Estimated by a model fitted to DFT

| Compound | Space group | System | Functional | Result |
|---|---|---|---|---|
| 4H-SiC | P63mc | B on C's site next to Mg on Si's site | ML-estimated HSE06 | complex binding energy (p-type limit, EF = Ev, > 0 is attractive) 1.53 eV |
| Si2N2O | Cmc21 | Ca on Si's site next to Ga on Si's site | ML-predicted HSE06 | complex binding energy (Ca(Si) (q = 0) + Ga(Si) (q = 0) -> (Ca(Si)–Ga(Si)) (q = 0), > 0 is attractive) 1.04 eV |